Surrogate-model predictions for known or invented materials.

Calculations on Cs₂CdZnP₂ (P6̄m2) with ML-r2SCAN+rVV10 yield a me* (DOS) of 0.172 m0. With ML-r2SCAN+rVV10, we obtain for a neutral Bi vacancy in Bi (R-3m) (Bi-rich) a ΔEf without atomic relaxation of 1.65 eV. Calculations on K2Ni2(SeO4)3 (P213) with ML-r2SCAN+U yield a θCW of -19 K. Calculations on AlIn₂Sn₂F₁₃ (C2/c) with ML-r2SCAN+SOC yield a conduction-electron spin splitting of 0.0 meV. Calculations on Sr₃P₄ (Fdd2) with ML-r2SCAN+rVV10 and r2SCAN yield a maximum harvesting FOM (e31,f)²/(ε_0ε_r) of 0.13 GPa. With ML-r²SCAN, we obtain for Ba3VZn21Cu3 (P4/mmm) an unscreened free-electron (Drude) plasma energy of 3.16 eV. Calculations on Y₇AlZn₈As₈O₈ (P1̄) (300 K) with ML-r²SCAN yield a volumetric heat capacity at constant volume of 2.14 MJ/(m³ K). Calculations on Ba₄YNbS₃O₃ (P3m1) with ML-r2SCAN+rVV10 yield a ρλ along the worst axis of 339 ×10⁻¹⁶ Ω m². With ML-r²SCAN, we obtain for Cu5ZnSe4 (P-4) a transverse contraction ratio of 0.358. Calculations on Nb6Ga3Co4Pd2 (C2/m) with ML-r²SCAN yield a width of the energy range where the principal components of Re ε differ in sign of 0.000 eV. Calculations on BaPd₃Cu₂ (P6/mmm) with ML-r²SCAN yield a transverse contraction ratio of 0.314. With ML-r²SCAN, we obtain for RbYBe₂F₈ (C2/m) (300 K) a volumetric heat capacity at constant volume of 2.18 MJ/(m³ K). Calculations on NbO(SbO₄) (P2) with ML-r2SCAN shifted to the HSE06 gap yield a direct-transition absorption onset at α = 10 × 10⁴ cm⁻¹ of 4.82 eV. With ML-r2SCAN+rVV10 shifted to the HSE06 gap, we obtain for Rb4Pd4Pt3S10 (C2) a direct-transition absorption onset at α = 1 × 10⁴ cm⁻¹ of 2.11 eV. Calculations on barium magnesium tantalate (Ba₃MgTa₂O₉) (P3̄m1) with ML-r2SCAN shifted to the HSE06 gap yield a Vd of 36.4. Calculations on TaOsIrPt (Pmmm) with ML-r²SCAN yield an interband imaginary permittivity ε″ at 3 eV of 33.4.